These calculated values have been blurred a little, so none is exact.

The approximate HSE06 data give the binding energy (positive if they attract) (Fe_Ga(-1) + Ge_Ga(+1) → Fe_Ga–Ge_Ga(0)) for a Ge_Ga-Fe_Ga pair in β-Ga2O3 as about 0.0 eV.
For the Ru (11-24) grain boundary with S at interstitial site 2, we find the approximate r²SCAN (VASP, on a learned potential's structure, coarse mesh, grain ang: 14, relaxed ang: 9) segregation energy per defect to be -1.62 eV.
Method: approximate HSE06+SOC; property: segregation energy from the bulk; structure: the arsenic dopant replacing silicon at site 1 of atomic plane 2 (coordinated by 4 Si) at the interface between silicon and amorphous Ti0.50Si0.50, sample 14; value: -0.5 eV.
Here the electron barrier for the 4H-SiC(000-1)/AuZn interface (remark: this method failed its lab check) is given by approximate r²SCAN with HSE06 band edges as about 2.68 eV.
Estimated migration barrier (within the (0 0 1) plane) for H interstitial migration in hexagonal La2O3 (P-3m1, 1+ charge state) (approximate HSE06): 0.59 eV.
